compound, symmetry, theory, meta-GGA (r2SCAN) adsorption energy for *F [eV]
Ni10ScCa (111), Pmmm, ML-r2SCAN, -1.84